Predictions of a model fitted to DFT (not first-principles results):

Calculations on a Cd$_{0.4375}$Mg$_{0.5625}$Se$_{0.625}$Te$_{0.375}$/In$_{0.3125}$Ga$_{0.6875}$As$_{0.5625}$Sb$_{0.4375}$ heterostructure grown on GaSb(001) with ML-HSE06+SOC (remark: this method failed a lab check) yield a hole barrier from the first layer into the second of -1.17 eV.